# Estimates from a network trained on simulations for possibly hypothetical materials (not simulated directly)

monoclinic calcium yttrium zirconium telluride (CaY2ZrTe6) (space group #12), H in an interstitial position / an ML model of the study of a defect (r²SCAN+rVV10, against HSE06's band edges) (remark: further charges may be stable) / ΔHf of the defect at EF = E_VBM + Eg/2 in its most favorable growth limit 1.5 eV
Sb(TeO3)Br (space group P21/m), In on O's site, in the growth that favours it most / ML-r²SCAN with HSE06 band edges (remark: further charges may be stable) / midgap formation energy 3.6 eV
orthorhombic radium zinc telluride (Ra3ZnTe4) (space group #62), Ra-on-Zn antisite, optimal growth conditions for forming the defect / ML-r²SCAN with HSE06 band edges (remark: further charges may be stable) / midgap formation energy 2.0 eV
rhombohedral scandium oxide (Sc2O3) (space group #167), Hf in an interstitial position / an ML model of the study of a defect (r²SCAN, against HSE06's band edges) (remark: further charges may be stable) / ΔHf of the defect at EF = E_VBM + Eg/2 in its most favorable growth limit -0.6 eV
tetragonal bismuth niobium oxide (BiNbO4) (space group #88), native Nb interstitial, optimal growth conditions for forming the defect / ML-r²SCAN with HSE06 band edges (remark: further charges may be stable) / midgap formation energy 1.6 eV
rhombohedral Si5O(PO4)6 (space group #148), Ga substituting for Si, optimal growth conditions for forming the defect / ML-r²SCAN with HSE06 band edges (remark: further charges may be stable) / midgap formation energy -0.3 eV
tetragonal Ag2BeSiS4 (space group #82), H in an interstitial position / an ML model of the study of a defect (r²SCAN, against HSE06's band edges) (remark: further charges may be stable) / ΔHf of the defect at EF = E_VBM + Eg/2 in its most favorable growth limit 2.0 eV
monoclinic Ca4Sb2O9 (space group #14), Sb monovacancy, optimal growth conditions for forming the defect / ML-r²SCAN with HSE06 band edges (remark: further charges may be stable) / midgap formation energy 6.0 eV
cubic Nb3Sb2Te5 (space group #217), N substituting for Sb, optimal growth conditions for forming the defect / ML-r²SCAN+rVV10 with HSE06 band edges (remark: further charges may be stable) / midgap formation energy 4.0 eV
trigonal GaGeO3 (space group #162), Co substituting for Ge / an ML model of the study of a defect (r²SCAN, against HSE06's band edges) (remark: further charges may be stable) / ΔHf of the defect at EF = E_VBM + Eg/2 in its most favorable growth limit 2.9 eV
tetragonal YSbO4 (space group #141), N substituting for O, optimal growth conditions for forming the defect / ML-r²SCAN with HSE06 band edges (remark: further charges may be stable) / midgap formation energy 3.8 eV
tetragonal LaNbO4, native La interstitial, optimal growth conditions for forming the defect / ML-r²SCAN with HSE06 band edges (remark: further charges may be stable) / midgap formation energy 3.0 eV